These notes report only estimates from a machine-learned model of what the named methods would give, not calculations or measurements. Some random noise has been added.

The ML-HSE06 number for the binding energy (positive if they attract) (between neutral defects) of the Ti_i–Mn_i pair in 3C-SiC (F-43m) is 2.68 eV.
For a system consisting of Cu(001) on TiSi-terminated Ti5Si3(0001) with a sheet density of 9.4e14 Mg atoms per cm² between them (remark: this method has passed no lab check, and failed one on pairs that react), the ML-r2SCAN+rVV10 relaxed work of separation is about 2.3 J/m2.
The ML-HSE06 binding energy Eb for neutral pair from neutral constituents (energy released on pairing) for La_Ge-Mo_Ge in diamond-cubic Ge is 2.0 eV.
Next is the Li_Zn-Alᵢ complex in TeZn (F4̄3m, No. 216), where ML-HSE06 puts the association energy (neutral pair from neutral constituents, positive means attraction) at 2.86 eV.
The ML-HSE06 prediction for the full dissociation energy (cost of separating the cluster into a vacancy and individual dopants, all neutral) of the Zn2BeV complex in diamond cubic Si (Fd-3m) is 5.16 eV.
ML-r2SCAN best-site segregation energy (interface minus semiconductor interior) for a single Ag interstitial at the interface between Ir and Si(100) (remark: an idealized interface): -2.37 eV.
Applied to the interface between Os(0001) and B-terminated NbB2(0001) containing a sheet density of 3.4e14 C atoms per cm² (remark: this method has passed no lab check, and failed one on pairs that react), ML-r2SCAN+rVV10 gives the relaxed separation work (lower of the values for leaving the impurity on the film or on the substrate) as 3.7 J/m2.
Property: binding energy (positive if they attract) (between neutral defects); system: Be on Si's site next to Se on Si's site in diamond cubic Si (Fd-3m); ML-HSE06 value: 2.7 eV.
With exchange and correlation described by ML-HSE06, the complex binding energy for neutral pair from neutral constituents (energy cost of separating the pair) for F substituting for O adjacent to Sb substituting for O (FO–SbO) in θ-aluminum oxide (C2/m, monoclinic) is 3.2 eV.
The entry for the Co(0001)/TiC(110) interface with 2.8e14 atoms/cm² of F (remark: not checked against measurements) records the ML-r2SCAN work of adhesion (energy per area to part the interface into relaxed surfaces, leaving the impurity where the energy is lower) as 3.23 J/m2.
In the case of substitutional Zn where Mo3Ge meets Si(111) (remark: an idealized interface), the dopant segregation energy from ML-r2SCAN is about -2.0 eV.
As for the Zn_Si-Cu_i complex in zincblende SiGe (ordered alloy structure), the binding energy (neutral pair from neutral constituents, positive = bound) with ML-HSE06 comes out at 1.48 eV.
The predicted association energy (positive = bound) for neutral pair from neutral constituents for a nearest-neighbor H_i–Br_Sb pair in zinc-blende gallium(III) antimonide (F-43m), using ML-HSE06, is 1.2 eV.
The ML-HSE06 complex binding energy for neutral pair from neutral constituents (energy released on pairing) for the Sc–O complex (Sc(i)–O(i)) in diamond (C) is 5.35 eV.
For reference, the ML-HSE06 binding energy E_b (isolated defects minus complex) for neutral pair from neutral constituents for the Mg_Si–Scᵢ center in zinc blende Si₀.₅Ge₀.₅ (ordered alloy structure) is 2.42 eV.
Result for the Ta interstitial neighboring a Ba dopant on a B site in hexagonal BN, ML-HSE06 level, binding energy (positive if they attract) (between neutral defects): about 6.22 eV.
For one Al atom in place of a host Ge atom placed at the BaSi-on-Ge(111) interface (remark: an idealized interface), the segregation energy (best interface site versus semiconductor bulk, negative values favour pile-up) at the ML-r2SCAN level of theory is about -0.3 eV.
